Surrogate-model predictions for possibly hypothetical materials (not first-principles results)

formula & space group & system & theory & remark & result \\
\hline
TiN(100)–single-layer SnSe$_2$ interface & - & - & ML-r²SCAN+rVV10 & - & unrelaxed work of separation 1.16 J/m² \\
amorphous Ta52Nb31La17 oxide & - & - & ML-DFT (r2SCAN) & a learned potential made the glass & static dielectric constant 20.3 \\
Ca(111)/rock salt-type HfN(110) interface & - & - & ML-r²SCAN+rVV10 & this method failed a lab check & work of separation 2.69 J/m² \\
Co8Ca4Ge4NTe15 & Cm & (100) surface & ML-DFT (r2SCAN) & - & surface energy 0.31 J/m2 \\
C$_{19}$Co$_{35}$Fe$_{32}$W$_{14}$ glass & - & - & ML-DFT (r2SCAN) & a learned potential made the glass & density 10.08 g/cm³ \\
tetragonal BaRaHf$_4$As$_{12}$ & No. 123 & - & ML-r²SCAN+rVV10 & - & plasma frequency 4.01 eV \\
Pt$_3$Sn(111)/Al$_2$O$_3$(100) (β-gallia type) interface & - & - & ML-r²SCAN+rVV10 with HSE06 band edges & - & electron barrier 3.44 eV \\
trigonal Ba$_2$H$_3$I & No. 164 & (10$\bar{1}$1)-oriented surface, from the bulk band edges & ML-DFT (r2SCAN) & - & ionization energy 4.16 eV \\